Machine-learning estimates, not calculations

| Crystal | Symmetry | System | Theory | Migration barrier [eV] |
|---|---|---|---|---|
| tetragonal ZrO<sub>2</sub> | P4<sub>2</sub>/nmc | Ag<sub>i</sub> migration, 1+ charge state | ML-hybrid DFT (HSE06) | 1.6 |